| Compound | Space group | Case | Method | Remark | Result |
|---|---|---|---|---|---|
| TeS(10-10) surface | P3<sub>1</sub>21 | from the bulk band edges | ML-HSE06 | - | VBM depth below vacuum 5.3 eV |
| CuGaCOCl<sub>4</sub> | P-1 | H interstitial defect | ML-DD-RSH-CAM | further charges may be stable | acceptor level (0/−) above E<sub>v</sub> 4.5 eV |
| amorphous germanium titanium oxynitride (Ti/(Ge+Ti) = 0.4, N/(N+O) = 0.35) | - | - | ML-r2SCAN | a learned potential made the glass | energy of formation per atom -1.8 eV atom⁻¹ |
| Cs<sub>2</sub>Al<sub>6</sub>Hg<sub>3</sub>Se<sub>7</sub> | P2<sub>1</sub>/m | H interstitial defect | an ML model of the study of a defect (r²SCAN+rVV10, against HSE06's band edges) | further charges may be stable | mid-gap defect formation energy in the most favourable chemical-potential limit 1.1 eV |
| CaGaGe7Ir5 | P42/nmc | - | ML-r2SCAN | - | ΔE<sub>f</sub> -0.4 eV atom⁻¹ |
| amorphous silicon calcium hafnium oxynitride (Ca/(Si+Ca+Hf) = 0.4, Hf/(Si+Ca+Hf) = 0.09, N/(N+O) = 0.3) | - | - | ML-r2SCAN | a learned potential made the glass | dielectric constant κ (static) 11 |
| AgRhO<sub>2</sub>(01-12) surface | R-3m | - | ML-RPBE | - | O adsorption energy (RPBE) 2.0 eV |
| LaZn<sub>4</sub>Al<sub>2</sub> | Cmmm | - | ML-r2SCAN | - | predicted bandgap 0.0 eV |